{"compound": "BiC₆O₄N₆H₄", "space_group": "P2₁/c", "system": "(010) facet", "method": "ML-r²SCAN+rVV10", "valence band maximum below the vacuum level [eV]": 6.93}